| crystal | symmetry | method | remark | result |
|---|---|---|---|---|
| intermetallic Zn8Al | #139 | ML-r²SCAN | - | plasma frequency 9.91 eV |
| Al3Os on amorphous ZrO2 | - | ML-r²SCAN | a learned potential made the glass; this method failed a lab check | effective work function (EWF) 3.66 eV |
| TiGa3(101) on a strontium molybdate (001) substrate | - | ML-r²SCAN+rVV10 with HSE06 band edges | this method failed a lab check | barrier height ΦBn 0.62 eV |
| indium(101) deposited on GST124(0001) | - | ML-r²SCAN+rVV10 | this method failed a lab check | work per unit area to separate the interface into two free surfaces 0.46 J/m² |